Formula & Symmetry & Case & Method & Remark & Result \\
\hline
Sr2GaAlS5 & Cmc2_1 & - & ML-r²SCAN & - & predicted band gap 2.56 eV \\
ScNbO4 & P2/c & Mg on Sc's site & ML-r2SCAN with HSE06 band edges & further charges may be stable & transition level above valence band (0/-1) 0.96 eV \\
AlAs(110) with a V3Si overlayer & - & - & ML-r²SCAN & - & interface energy 1.22 J/m² \\
Nb2B6P6O27 & P2_12_12_1 & - & ML-HSE & - & predicted band gap 2.09 eV \\
YLu4O(150) & Cmcm & - & ML-r²SCAN & - & work function 3.25 eV \\
P2/c InTaO4(11-1) on R-3 CaSnO3(0001) & - & - & ML-r2SCAN+rVV10 with HSE06 band edges & - & valence offset (film less substrate) -0.47 eV \\
GaAlTe3 & Cc & - & ML-r2SCAN and r2SCAN+rVV10 & - & static dielectric constant 11.5 \\
TiSb2(101) (I4/mcm) on a CrSi2(10-10) (P6_222) substrate & - & - & ML-r2SCAN+rVV10 & this method failed a lab check & work of separation 2.50 J/m² \\